Machine-learning estimates, not calculations

* cubic Rh (100)/cubic Al (111) interface: estimated r²SCAN+rVV10 work of separation 5.5 J/m²
* cubic Na (111)/tetragonal Ba2SnO4 (001) interface: estimated r²SCAN+rVV10 (remark: this method failed a lab check: work of separation) work of separation 0.6 J/m²
* tetragonal InBi (001)/trigonal NiTe2 (0001) interface: estimated r²SCAN+rVV10 work of separation 0.41 J/m²
* tetragonal CuInS2 (101)/cubic PbTiO3 (110) interface: estimated r²SCAN+rVV10 work of separation 0.73 J/m²
* orthorhombic WP2 (021)/orthorhombic AlGaN2 (010) [wurtzite (10-10)] interface: estimated r²SCAN+rVV10 (remark: this method failed a lab check: work of separation) work of separation 1.83 J/m²
* monoclinic MgWO4 (110)/cubic Li2O (111) interface: estimated r²SCAN+rVV10 work of separation 0.65 J/m²
* orthorhombic Cu3Al (100)/tetragonal PdHg (111) interface: estimated r²SCAN+rVV10 work of separation 2.62 J/m²
* hexagonal WB2 (10-12)/cubic Na (110) interface: estimated r²SCAN+rVV10 work of separation 1.59 J/m²
* tetragonal NbTe4 (100)/hexagonal Pd2Ge (10-10) interface: estimated r²SCAN+rVV10 work of separation 1.44 J/m²
* Fm-3m RbI(100) on P-3m1 Er2O2Se(01-11): estimated r²SCAN+rVV10 work of separation 0.26 J/m²
* cubic CsH (100)/cubic K2Pt (110) interface: estimated r²SCAN+rVV10 work of separation 0.33 J/m²
* hexagonal Lu (10-10)/TaN (10-10) (P-6m2) interface: estimated r²SCAN+rVV10 work of separation 3.49 J/m²